# A fitted model's guesses (not first-principles results)

With ML-DFT-r2SCAN, we obtain for Sr2Mg3F10 (C2/m) (at 300 K) a k$_{L}$ (no isotope scattering) of 1.73 W/(m K).
With ML-r²SCAN+rVV10, we obtain for BaCd$_{3}$Ge$_{3}$Se$_{7}$ (Cmc2$_{1}$) (evaluated at temperature T = 300 K) a k$_{L}$ (no isotope scattering) of 0.73 W/(m K).
Calculations on Cs$_{2}$NaNbSe$_{4}$ (Fddd) (temperature: 300) with ML-r²SCAN+rVV10 yield an isotopically pure average lattice thermal conductivity at room temperature (r2SCAN, BTE) of 0.34 W/(m K).
Calculations on Ba$_{4}$Ca$_{3}$CuLaS$_{6}$Te$_{3}$ (P$\bar{1}$) (temperature: 300) with ML-DFT-r2SCAN yield an isotopically pure average lattice thermal conductivity at room temperature (r2SCAN, BTE) of 1.58 W/(m K).
Calculations on BaTaNbSe4 (Pbcm) (temperature: 300) with ML-DFT-r2SCAN yield an isotopically pure average lattice thermal conductivity at room temperature (r2SCAN, BTE) of 3.7 W/(m K).
Calculations on Ti6Mn3Mo3As2O24 (Pm) with ML-DFT-r2SCAN yield an isotopically pure average lattice thermal conductivity at room temperature (r2SCAN, BTE) of 4.3 W/(m K).
With ML-DFT-r2SCAN, we obtain for CdO$_{6}$SiTe (P$\bar{3}$1c) (evaluated at temperature T = 300 K) a k$_{L}$ (no isotope scattering) of 11.0 W/(m K).
With ML-r²SCAN+U, we obtain for BaCoLaO$_{4}$ (I4mm) (evaluated at temperature T = 300 K) a k$_{L}$ (no isotope scattering) of 6.6 W/(m K).
With ML-r²SCAN+rVV10, we obtain for Mg11As4Se5 (R-3m) (temperature: 300) an isotopically pure average lattice thermal conductivity at room temperature (r2SCAN, BTE) of 1.59 W/(m K).
With ML-DFT-r2SCAN, we obtain for KCuC2 (P42/mmc) (at 300 K) a k$_{L}$ (no isotope scattering) of 5.7 W/(m K).
With ML-r²SCAN+U, we obtain for FeNiO$_{6}$Ti$_{2}$ (R3) (evaluated at temperature T = 300 K) a k$_{L}$ (no isotope scattering) of 8.8 W/(m K).
Calculations on K4PdAs2S8 (P-1) (at 300 K) with ML-r²SCAN+rVV10 yield a k$_{L}$ (no isotope scattering) of 0.62 W/(m K).
With ML-DFT-r2SCAN, we obtain for AuSc3O6 (P-1) an isotopically pure average lattice thermal conductivity at room temperature (r2SCAN, BTE) of 8.2 W/(m K).
With ML-DFT-r2SCAN, we obtain for Ca$_{2}$La$_{2}$O$_{5}$ (P23) an isotopically pure average lattice thermal conductivity at room temperature (r2SCAN, BTE) of 1.89 W/(m K).
Calculations on Ga3TiO6 (P21/m) (at 300 K) with ML-r²SCAN+U yield a k$_{L}$ (no isotope scattering) of 8.2 W/(m K).
With ML-r²SCAN+rVV10, we obtain for FrDyS2 (P63/mmc) (at 300 K) a k$_{L}$ (no isotope scattering) of 3.7 W/(m K).